# Estimates from a network trained on simulations for known or invented materials (not first-principles results)

ML-r2SCAN+rVV10 with HSE06 band edges predicts that the ZrSe₂ monolayer/PtTe interface (remark: this method failed a lab check) has an electron barrier of 0.24 eV.

ML-r2SCAN+rVV10 gives NdRh₆Sb₄ (space group P-6m2) (remark: 4f levels left out) an estimated band gap of 0.00 eV.

ML-r2SCAN with HSE06's shift gives amorphous Hf55P45 oxide (remark: a learned potential made the glass; this method failed a lab check) an estimated Tauc gap of 6.14 eV.

ML-r2SCAN with HSE06 band edges predicts that the point defect Na_Ge in Na₂GeSe₃ (space group Cmc2₁) (under the most favorable growth conditions for the defect) (remark: further charges may be stable) has a formation energy with Fermi level in mid gap of 1.75 eV.

ML-r2SCAN+U gives MnWGeO₆ (space group P-31c) (remark: without LO-TO splitting) a highest zone-center phonon frequency of 800 cm⁻¹.

ML-r2SCAN+rVV10 with HSE06 band edges predicts that interstitial S in MnSc2ZrS6 (space group R3) (remark: further charges may be stable) has a transition level above valence band (+1/0) of 0.51 eV.

ML-r2SCAN meta-GGA gives Ce₂Ru₂Sn (space group Cmmm) an estimated band gap of 0.00 eV.

ML-r2SCAN+rVV10 gives the In(110) (I4/mmm)/BN(0001) (P6₃/mmc) interface (remark: this method failed a lab check) a work of separation of 0.32 J/m².

ML-r2SCAN+U predicts that the LiNiPtO₄(011) surface (space group Imma) has a surface energy of 1.24 J/m².

ML-r2SCAN+rVV10 predicts that Ca(111) on KCl(001) (rock salt structure) (remark: this method failed a lab check) has a work of separation of 0.22 J/m².

ML-r2SCAN+rVV10 gives Pm-3m TmTl(110) on Fm-3m CaS(100) (remark: this method failed a lab check) a work of separation of 0.77 J/m².

ML-HSE06 with spin–orbit coupling gives the Si₁₋ₓGeₓ (x = 0.5625)–Si₁₋ₓGeₓ (x = 0.46875) heterointerface grown on Ge(110) (remark: this method failed a lab check) a hole barrier from the first layer into the second of 0.06 eV.

ML-r2SCAN+rVV10 gives Mn₃AlAs₃ (space group I-4m2) a formation energy of -0.38 eV per atom.

ML-r2SCAN+rVV10 gives the (11-20) surface of S (space group R-3) (from the bulk band edges) an ionization potential of 5.84 eV.

ML-r2SCAN meta-GGA gives the neutral point defect V_N in Hf₆N₅ (space group C2/m) (in the nitrogen-rich limit) a formation energy of 3.55 eV.

ML-r2SCAN+rVV10 gives YZr₃C₂S₂ (space group P3m1) a bulk modulus of 160 GPa.

ML-r2SCAN meta-GGA predicts that La3GaO6 (space group Cmc21) has a mean lattice thermal conductivity with one isotope of each element at 300 K by the Boltzmann equation in r2SCAN of 3.4 W/(m K).

ML-r2SCAN+rVV10 predicts that Pd₅Te₄ (space group P4/mmm) has an estimated band gap of 0.00 eV.

ML-r2SCAN meta-GGA predicts that the interchange of one Ni atom and one Zn atom in Zn₄NiS₅ (space group C2) (charge: 0) has an energy to exchange two nearby atoms of 0.32 eV.

ML-r2SCAN meta-GGA predicts that the neutral point defect V_O in HgTiO₃ (space group P4mm) (in the oxygen-rich limit) has a formation energy of 2.47 eV.

ML-r2SCAN and r2SCAN+rVV10 predicts that RbScS₂ (space group P1) has a static dielectric constant of 10.7.

ML-r2SCAN+rVV10 predicts that H₄Ir₂O₄ (space group P2₁/c) has a hole mass of 1.95 m_e.

ML-r2SCAN meta-GGA predicts that RbAu3Al4 (space group P4/mmm) has an estimated band gap of 0.00 eV.

ML-r2SCAN meta-GGA gives Mg₂Pd₂In₃ (space group C2/m) a mean linear thermal expansion at 300 K of 16.5 ppm/K.